Machine-learning estimates, not calculations

| crystal | functional | remark | interfacial work of separation [J/m²] |
|---|---|---|---|
| Be(0001)/Cs2HgO2(001) | ML-estimated r²SCAN+rVV10 | this method failed a lab check: work of separation | 0.51 |
| Os(0001)/TaSi2(10-10) | ML-estimated r²SCAN+rVV10 | - | 4.14 |
| Ca4P2O(001)/Ag2SiO3(001) | ML-estimated r²SCAN+rVV10 | - | 1.84 |
| P63/mmc PtSb(10-10) on P-4m2 InGaP2(001) [zincblende (100)] | ML-estimated r²SCAN+rVV10 | this method failed a lab check: work of separation | 1.22 |
| ZrB12(100)/MnAs(10-10) | ML-estimated r²SCAN+rVV10 | - | 1.89 |
| Hf3Al3C5(0001)/monoclinic MoO2(100) | ML-estimated r²SCAN+rVV10 | - | 3.02 |
| ThRh3(111)/Bi2Te3(0001) | ML-estimated r²SCAN+rVV10 | this method failed a lab check: work of separation | 1.8 |
| P6/mmm SrAg5(0001) on P-3m1 Ho2O2Se(0001) | ML-estimated r²SCAN+rVV10 | this method failed a lab check: work of separation | 0.95 |